Estimates, from a fitted model

Columns: ML-estimated C12 [GPa]; ML-estimated melting point [K]; ML-estimated Debye temperature Θ_D [K]; ML-estimated formation enthalpy [eV/at.]; ML-estimated Young modulus [GPa]
Au0.95Rh0.05 = 157 1283 170 0.04 82
hexagonal Er₀.₉Yb₀.₁Si₁.₆₇ (P6/mmm) = 56 1767 350 -0.67 133
Mo₈S = 180 2189 360 -0.12 259
AlNiPt2 = 178 1702 320 -0.67 237
tetragonal EuRh₈Ti₄ (I4/mmm) = 130 1790 320 -0.70 190
LaNiFe₃Sn = 77 1415 280 -0.26 108
MnSi₂ = 71 1498 730 -0.28 291
Zr₁₀.₃Fe₂.₇ = 77 1423 270 -0.13 97
ZrCr₂O₈ = 46.1 1190 370 -2.19 72
LaInNi4 = 100 1423 290 -0.38 124
Cd₂Ge = 38.1 711 230 0.01 66
Fe₈₅Al₁₅ = 103 1571 440 -0.11 192
Li₃N₀.₉₆O₀.₀₄ = 36.1 1076 680 -0.46 82
Mo₀.₆W₀.₄ = 182 2952 420 -0.04 361
La5LiO8 = 89 2178 370 -3.55 138
Cs₆Ag₅Bi₃Au₂F₂₆ = 30.3 785 170 -2.04 33.8
tetragonal BaBrCl (P4/nmm) = 19.3 1117 200 -2.83 36.4
NaCeTe₂ = 16.2 1476 170 -1.57 40.2
DyFe₁₀Ti₂ = 84 1579 400 -0.15 181
MgPtF6 = 4.02 952 320 -2.36 66
Mn₃Sc₂(GeO₄)₃ = 113 1763 540 -2.54 170
ErYb₂ = 16.3 1184 130 -0.04 30.3
Er₃Si₅ = 55 1746 390 -0.67 150
Tb0.6Ho0.4Rh2 (Fd-3m) = 124 1962 270 -0.72 168